| Crystal | Symmetry | Case | Theory | Remark | Result |
|---|---|---|---|---|---|
| Ti2In2O7 | No. 12 | substitutional sulfur on the oxygen site (SO) | ML-r2SCAN with HSE06 band edges | further charges may be stable | (+1/0) CTL above the VBM 1.86 eV |
| Ti4LaBa3O12 | No. 194 | - | ML-DFT-r2SCAN | - | G 87 GPa |
| AlSr2SbO6 | No. 14 | substitutional iron on the strontium site (FeSr) | ML-DFT-HSE06 | further charges may be stable | (+1/0) CTL above the VBM 1.63 eV |
| Ag2AsO8P2 | No. 14 | - | ML-r2SCAN+U | - | effective mass of holes 7.2 m_e |